README: all listed values are machine-learned estimates of what the stated method would give and should not be cited as calculations or measurements. Some random noise has been added.

The estimated HSE06 result for the pair stabilization energy (energy saved by combining two neutral defects into a neutral complex) of a complex of an interstitial vanadium atom and substitutional Ca on the Ge site at nearest-neighbour separation in SiGe, ordered as zinc blende (the real alloy is random) is 1.81 eV.
The entry for a pair of adjacent defects in β-Si3N4 comprising the C_i defect and Sn occupying one Si site (remark: all defects neutral) records the estimated HSE06 binding energy as 1.06 eV.
As for Au(001) bonded to HfGeO4(001) (scheelite structure) with 8.5e14 atoms/cm² of H in between (remark: this method failed a lab check: a work of adhesion's change between two substrates), the film-substrate work of separation (including relaxation, with the impurity remaining on the surface where it is more stable) with estimated r2SCAN+rVV10 comes out at about 0.5 J/m2.
Modelling the Ir(111)/anti-CdI2-type Ta2C(0001) stack with 1.0e15 H atoms per square centimetre between the layers (remark: not checked against measurements) with estimated r2SCAN, one finds that the work of separation is 3.5 J/m².
System: the Pt_i defect in the interfacial region of NbIr3/Ge(001) (remark: an idealized interface); functional: estimated r2SCAN; bulk-to-interface segregation energy: about -1.1 eV.
In the estimated r2SCAN description of Mg on the Si sublattice placed at the Pt3Si-on-SiGe(110) interface (remark: an idealized interface), the segregation energy is -2.7 eV.
In estimated r2SCAN, the interfacial segregation energy associated with the S_Ge substitutional defect at an interface site in the amorphous Lu0.8Nb0.2O1.7/Ge(001) stack (remark: an idealized interface; a learned potential made the glass) is about -1.09 eV.
The neutral complex binding energy obtained with estimated HSE06 for the nearest-neighbour configuration of the Ag-on-Ga substitution and one In atom in place of a host Ga atom in wurtzite GaN is about 0.4 eV.
For a defect pair in ZnTe with Cl on the Te sublattice next to a single Mg atom replacing Zn, the binding energy (energy released when two neutral defects form a neutral pair) expected from estimated HSE06 is about 0.7 eV.
Going by estimated HSE06, the pairing energy (isolated neutral defects minus neutral pair, positive if bound) for the nearest-neighbour configuration of Sb on the Ge sublattice and As occupying one Si site in SiGe, ordered as zinc blende (the real alloy is random) should be about 0.1 eV.
The predicted work of adhesion (energy per area to part the interface into relaxed surfaces, leaving the impurity where the energy is lower) for the interface between In(101) and rock salt-type TaN(110) containing B at an areal density of 6.4 nm^-2 (remark: this method has passed no lab check, and failed one on pairs that react), using estimated r2SCAN+rVV10, is 1.7 J/m².
Applied to a dopant-vacancy complex of composition BS3V in Si (Fd-3m) (remark: all defects neutral), estimated HSE06 gives the overall binding energy as 9.3 eV.
In estimated HSE06, the pair dissociation energy (energy needed to split the neutral pair into isolated neutral defects) associated with P on the Al sublattice immediately neighbouring the Hf-on-Al substitution in AlAs is 0.55 eV.
What does estimated r2SCAN+rVV10 give for the relaxed work of adhesion of α-cristobalite-type SiO2(111) coated with W(110), with an amount of S equivalent to 0.80 ML at the boundary (remark: this method failed a lab check: a work of adhesion's change between two substrates)? about 0.4 J/m².
Evaluating the pair dissociation energy (energy needed to split the neutral pair into isolated neutral defects) for an extra Pt atom between lattice sites adjacent to one W atom in an interstitial position in SiGe, ordered as zinc blende (the real alloy is random) with estimated HSE06 gives about 1.2 eV.
If estimated r2SCAN is used for substitutional Sn on the Si site at the plane of contact between La and Si(001) (remark: an idealized interface), the resulting interface segregation energy (lowest-energy interface site minus semiconductor bulk site) is -0.4 eV.
For the relaxed separation work of B-ended CuAl2-type W2B(001) coated with Zn(0001), with 9.7 C atoms per square nanometre at the boundary (remark: this method has passed no lab check, and failed one on pairs that react), estimated r2SCAN+rVV10 yields 1.20 J/m².
At the estimated r2SCAN level, the work of adhesion (energy per area to part the interface into relaxed surfaces, leaving the impurity where the energy is lower) for the Ir(111)/rutile-type RuO2(101) boundary decorated with H at a dose of 1.1e15 cm^-2 (remark: not checked against measurements) is about 1.1 J/m2.
